These calculated values have been blurred a little, so none is exact

HfO2 [Pca2_1], F atom occupying an O lattice site adjacent to a missing Hf atom | approximate HSE06 (remark: F_O–v_Hf(-5) may not be converged; F_O–v_Hf can rearrange into a lower defect) | E(3-/5-) - E_VBM: 6.4 eV